Surrogate-model predictions

3C-SiC, Sn_C substitutional defect paired with In at a site normally held by Si at nearest-neighbour distance; surrogate HSE06; neutral complex dissociation energy 0.95 eV
monoclinic ZrO2, substitutional Ta on the Zr site immediately neighbouring the W-on-Zr substitution; ML-HSE06; charge-conserving binding energy for Ta_Zr(0) + W_Zr(-1) → Ta_Zr–W_Zr(-1) 0.15 eV
polar orthorhombic HfO2 (space group Pca21), rhenium at a hafnium site beside substitutional aluminum on the hafnium sublattice; estimated HSE06 (remark: shallow levels aren't counted); position of the -2/-3 level above the VBM 5.07 eV
α-Al2O3 (space group R-3c), complex of B on the Al site and substitutional C on the Al sublattice; estimated HSE06; charge-neutral pair binding energy 1.01 eV
wurtzite GaN (space group P63mc), first-neighbour pair formed by the Sn-on-Ga substitution and an interstitial Fe atom; ML-HSE06; Fermi-level-dependent binding energy at mid-gap -0.59 eV
diamond, titanium at a carbon site beside silicon replacing a carbon atom; ML-HSE06; binding energy of the complex formed via Si_C(0) + Ti_C(-1) → Si_C–Ti_C(-1) -1.41 eV
wurtzite AlN, As on N's site next to a vacancy of Al; ML-estimated HSE06; binding energy in the neutral charge state 4.35 eV